Surrogate-model predictions

1. α-Al2O3, single O interstitial adjacent to the Cu_i defect: surrogate HSE06 binding energy (positive if they attract) (Cu_i(+2) + O_i(+1) → Cu_i–O_i(+3)) -0.05 eV
2. wurtzite AlN in P63mc, Ag_Al-Zn_Al pair: estimated HSE06 binding energy for Ag_Al(0) + Zn_Al(-1) → Ag_Al–Zn_Al(-1) 0.27 eV
3. monoclinic ZrO2, first-neighbour pair formed by the Li-on-Zr substitution and the In-on-Zr substitution: ML-HSE06 energy released by the reaction In_Zr(-1) + Li_Zr(-3) → In_Zr–Li_Zr(-4) -0.4 eV
4. cubic diamond (C), nearest-neighbour pair of H at an interstitial site and P at a site normally held by C: ML-estimated HSE06 binding energy (positive if they attract) (between neutral defects) 2.38 eV